Estimated by a model fitted to DFT

Calculations on strontium incorporated on the hafnium sublattice next to a vanadium interstitial in monoclinic hafnia (P2₁/c, No. 14) with surrogate DFT-HSE06 yield a pairing energy ((Sr_{Hf}-vanadiumᵢ)• formed from Sr_{Hf}′′ + vanadiumᵢ•••, > 0 is attractive) of 1.9 eV.
Calculations on C on Si's site next to Ge on C's site in 4H-SiC (P63mc) with ML-estimated DFT-HSE06 yield a pairing energy ((C_{Si}-Ge_{C})× formed from C_{Si}× + Ge_{C}×, > 0 is attractive) of 1.46 eV.